Neural-network predictions for known or invented materials (not calculations).

Compound  Space group  Functional  C44 [GPa]
Ga8Ag3Ba3  Immm  ML-r2SCAN meta-GGA  34
PdBaMg2  Cmcm  ML-r2SCAN meta-GGA  16
AlGa4Pd  I4/mcm  ML-r2SCAN meta-GGA  49
Li2Ra  P6/mmm  ML-r2SCAN meta-GGA  5